Machine-learning estimates, not calculations

| Crystal | Space group | Case | Method | Result |
|---|---|---|---|---|
| monoclinic HfO2 | - | Si interstitial [+2] | surrogate HSE06 | hopping barrier for long-range diffusion 2.75 eV |
| anatase TiO2 | - | Mn interstitial carrying total charge +2 | ML-estimated r2SCAN | migration barrier 0.85 eV |
| MgO | Fm-3m | Fe interstitial, q = +1, rock-salt | surrogate r2SCAN | hopping barrier for long-range diffusion 0.26 eV |
| ZrO2 | P42/nmc | diffusing Cr interstitials in charge state +3, tetragonal | estimated r2SCAN | migration barrier 2.35 eV |